Machine-learning estimates, not calculations

B2 LiTl (100) on top of α-W (100)
functional: ML-estimated r2SCAN+rVV10
ideal work of separation: 2.63 J/m²

tetragonal MoO<sub>2</sub> (001) on top of cubic SrO (100)
functional: ML-estimated r2SCAN+rVV10
remark: this method failed a lab check: work of separation
ideal work of separation: 1.67 J/m²

Fm-3m Au(100) on P213 OsSi(100)
functional: ML-estimated r2SCAN+rVV10
remark: this method failed a lab check: work of separation
ideal work of separation: 2.88 J/m²

tetragonal TiGa<sub>3</sub> (001) on top of rhombohedral SrCN<sub>2</sub> (11-20)
functional: ML-estimated r2SCAN+rVV10
remark: this method failed a lab check: work of separation
ideal work of separation: 0.99 J/m²

β-Li<sub>3</sub>Sb (100) on top of rhombohedral Ba<sub>2</sub>PCl (10-14)
functional: ML-estimated r2SCAN+rVV10
ideal work of separation: 0.96 J/m²

CsCl-type VTc (111) on top of cubic ScPt<sub>3</sub> (111)
functional: ML-estimated r2SCAN+rVV10
ideal work of separation: 4.16 J/m²

P-43m Cu3VS4(110) on Pnma NdRhO3(100)
functional: ML-estimated r2SCAN+rVV10
ideal work of separation: 1.39 J/m²

monoclinic ZrSe<sub>3</sub> (001) on top of orthorhombic MoO<sub>3</sub> (100)
functional: ML-estimated r2SCAN+rVV10
ideal work of separation: 0.24 J/m²

P21/c NdSe2(100) on P4/nmm BiOBr(001)
functional: ML-estimated r2SCAN+rVV10
ideal work of separation: 0.3 J/m²

cubic TiC (100) on top of monoclinic Nb<sub>6</sub>C<sub>5</sub> (021)
functional: ML-estimated r2SCAN+rVV10
ideal work of separation: 2.21 J/m²

α-Ta (110) on top of rhombohedral SrSn<sub>2</sub>As<sub>2</sub> (0001)
functional: ML-estimated r2SCAN+rVV10
ideal work of separation: 1.65 J/m²

hexagonal Mo<sub>2</sub>GaC (0001) on top of ilmenite-type CaSnO<sub>3</sub> (0001)
functional: ML-estimated r2SCAN+rVV10
remark: this method failed a lab check: work of separation
ideal work of separation: 1.8 J/m²

orthorhombic SrGa<sub>2</sub>Te<sub>4</sub> (010) on top of rhombohedral RbTbS<sub>2</sub> (0001)
functional: ML-estimated r2SCAN+rVV10
ideal work of separation: 0.76 J/m²

tetragonal FePt (001) on top of orthorhombic AgCuS (110)
functional: ML-estimated r2SCAN+rVV10
remark: this method failed a lab check: work of separation
ideal work of separation: 2.39 J/m²

orthorhombic IrSi (011) on top of cubic ScSb (100)
functional: ML-estimated r2SCAN+rVV10
ideal work of separation: 1.61 J/m²

tetragonal K<sub>2</sub>PdCl<sub>4</sub> (100) on top of tetragonal AgAlSe<sub>2</sub> (101)
functional: ML-estimated r2SCAN+rVV10
ideal work of separation: 0.23 J/m²

hexagonal BaAg<sub>5</sub> (10-10) on top of cubic LaSn<sub>3</sub> (111)
functional: ML-estimated r2SCAN+rVV10
ideal work of separation: 1.31 J/m²

Pm-3m Ti3InN(110) on P21/m HfSe3(10-1)
functional: ML-estimated r2SCAN+rVV10
remark: this method failed a lab check: work of separation
ideal work of separation: 3.66 J/m²

skutterudite CoSb<sub>3</sub> (110) on top of cubic YNiBi (110)
functional: ML-estimated r2SCAN+rVV10
ideal work of separation: 1.92 J/m²

tetragonal BaMoO<sub>4</sub> (001) on top of cubic Co<sub>3</sub>O<sub>4</sub> (100)
functional: ML-estimated r2SCAN+rVV10
ideal work of separation: 1.46 J/m²

cubic YMg (111) on top of face-centered cubic Pb (111)
functional: ML-estimated r2SCAN+rVV10
ideal work of separation: 1.98 J/m²

cubic YB<sub>12</sub> (100) on top of orthorhombic HfSi (210)
functional: ML-estimated r2SCAN+rVV10
ideal work of separation: 3.45 J/m²

cubic CoAl (111) on top of monoclinic Al<sub>2</sub>O<sub>3</sub> (100)
functional: ML-estimated r2SCAN+rVV10
remark: this method failed a lab check: work of separation
ideal work of separation: 0.95 J/m²

Cu (111)/TiO<sub>2</sub> (101) (anatase structure)
functional: ML-estimated r2SCAN+rVV10
remark: this method failed a lab check: a work of adhesion's change between two substrates
ideal work of separation: 0.74 J/m²

rhombohedral RbSmSe<sub>2</sub> (0001) on top of cubic SnTe (100)
functional: ML-estimated r2SCAN+rVV10
ideal work of separation: 0.29 J/m²

In (101)/Ca-terminated CaTiO<sub>3</sub> (010) (orthorhombic perovskite structure)
functional: ML-estimated r2SCAN+rVV10
remark: this method failed a lab check: a work of adhesion's change between two substrates
ideal work of separation: 0.56 J/m²

D8m V<sub>5</sub>Si<sub>3</sub> (100) on top of cubic NbO (100)
functional: ML-estimated r2SCAN+rVV10
ideal work of separation: 4.14 J/m²

hexagonal Be (0001) on top of L12 TmIn<sub>3</sub> (100)
functional: ML-estimated r2SCAN+rVV10
ideal work of separation: 2.17 J/m²

B2 TmTl (111) on top of CaCu5-type YCo<sub>5</sub> (11-21)
functional: ML-estimated r2SCAN+rVV10
ideal work of separation: 3.08 J/m²

CsCl-type TbMg (110) on top of tetragonal ZnGa<sub>2</sub>Se<sub>4</sub> (100)
functional: ML-estimated r2SCAN+rVV10
remark: this method failed a lab check: work of separation
ideal work of separation: 1.74 J/m²

hexagonal Ta<sub>4</sub>AlC<sub>3</sub> (0001) on top of L21 Co<sub>2</sub>FeGa (100)
functional: ML-estimated r2SCAN+rVV10
ideal work of separation: 5.03 J/m²

P6/mmm ZrB2(0001) on P42/mnm MgF2(101)
functional: ML-estimated r2SCAN+rVV10
remark: this method failed a lab check: work of separation
ideal work of separation: 1.31 J/m²